Crystal & Symmetry & Case & Theory & Remark & Result \\
\hline
tetragonal Cu2 Nb3 S4 Te1 & P4$_2$/nnm, no. 134 & - & ML-r2SCAN meta-GGA & - & total density of states (TDOS) at E$_F$ 0.37 per eV per atom \\
V5Sb3 & P4/mmm & - & ML-r2SCAN meta-GGA & - & interband ε$_2$ at 2 eV 22 \\
SmAgUO5 & P21/c & - & ML-r2SCAN+rVV10 shifted to the HSE06 gap & - & birefringence (λ = 589 nm) 0.09 \\
Cs2WBr6 & Fm-3m & - & ML-r2SCAN+U+rVV10 & - & band gap pressure coefficient -83 meV/GPa \\
triclinic F9 H8 Mn1 O8 & P-1, no. 2 & - & ML-r2SCAN+rVV10 & - & predicted direct band gap 1.0 eV \\
triclinic Bi2 Cr2 O16 Pb1 Se2 Zr1 & P-1, no. 2 & - & ML-r2SCAN+U & - & phonon free energy at 100 K 66 meV/atom \\
triclinic C16 Ca16 O6 & P-1, no. 2 & - & ML-r2SCAN+rVV10 & - & conduction-band density-of-states effective mass 3 m0 \\
monoclinic Nb2 O9 Sr4 & P2$_1$/c, no. 14 & neutral vacant niobium site (Va$_\text{Nb}$), Nb-rich & ML-r2SCAN meta-GGA & - & formation energy of the unrelaxed defect 19 eV \\
LaZn on F-terminated diamond(111) & - & - & ML-r2SCAN with HSE06 band edges & this method failed a lab check & p-type SBH 4.8 eV \\
Al$_3$Sc (111) in contact with baddeleyite-structured HfO$_2$ (−111) & - & - & ML-r2SCAN+rVV10 & this method failed a lab check & contact angle 101 ° \\
rhombohedral Ba$_3$(AsO$_4$)$_2$ (barium arsenate) & R-3m, no. 166 & (0001) face & ML-r2SCAN meta-GGA & - & direction-averaged surface stress (tensile positive) 0.5 N/m \\
monoclinic Cs1 Dy1 Hg1 S3 & Cm, no. 8 & - & ML-r2SCAN+rVV10 and r2SCAN & - & vibrational frequency with the highest IR intensity 164 cm-1 \\